Machine-learning estimates (not calculations)

With ML-r²SCAN, we obtain for amorphous SiO2/HfO2 with an oxide layer of 75% La and 25% Bi (remark: a learned potential made the glass; this method failed a lab check; the HfO2 is largely crystalline) a threshold voltage shift ΔV_th of -0.710 V. Calculations on amorphous SiO2/HfO2 with an oxide layer of 50% Ho and 50% Sr with ML-r²SCAN (remark: a learned potential made the glass; this method failed a lab check; the HfO2 is largely crystalline) yield a threshold voltage shift ΔV_th of -0.806 V. Calculations on the a-SiO2/a-HfO2 heterostructure with a ternary oxide interlayer of 75 cation% Ag and 25 cation% Sr with ML-r²SCAN (remark: a learned potential made the glass; this method failed a lab check; the HfO2 is largely crystalline) yield a threshold voltage shift ΔV_th of -1.058 V. Calculations on the a-SiO2/a-HfO2 heterostructure with a ternary oxide interlayer of 75 cation% Ho and 25 cation% Ta with ML-r²SCAN (remark: a learned potential made the glass; this method failed a lab check; the HfO2 is largely crystalline) yield a threshold voltage shift ΔV_th of -0.235 V.